Estimates, from a fitted model

The ML-estimated energy gap of Tl2Mg3Se4 is roughly 1.75 eV.
Summary
BiSbYO4Cl0.2I0.8
ML-estimated band gap: 1.21 eV
Cs2Cd3(SnO4)2 displays an ML-estimated band gap of 2.7 electronvolts.
Near room temperature, the ML-estimated band gap of PbS0.9Se0.1 is 0.74 eV.
# ML-estimated band gap E_g of Al0.135In0.5Ga0.365Sb0.1P0.9: 1.6 eV
Sample: NaGaF4. Known ML-estimated fundamental gap: 8.07 eV.
One useful number: CoZn(CN)4 has an ML-estimated band gap of 4.5 eV.
For the model, Ag2In2SeTe3 gets an ML-estimated band gap of 1.08 eV.
A: K0.05Li0.95EuPSe4 has an ML-estimated band gap of 2.1 eV.
Property summary for NaSb0.98Bi0.02Te2: ML-estimated band gap, 0.90 electron volts.
In what follows, the ML-estimated band gap of In2FeSe0.3S3.7 is taken as 1.32 eV.
The ML-estimated band gap of Na3P0.94As0.06 (P6_3/mmc, #194) is 1.5 electronvolts.
As discussed, the ML-estimated fundamental gap of In0.9As1.1S0.015 is 1.27 eV.
In addition, the ML-estimated band gap of Al0.84Ga0.16Sb is 1.50 electron volts.
Short answer: ML-estimated band gap of Cs1.9Tl0.1MgGe3Se8 is 2.1 electronvolts.
The ML-estimated bandgap of Cs0.5K0.5SnAuS3, for what it's worth, is 2.4 electronvolts.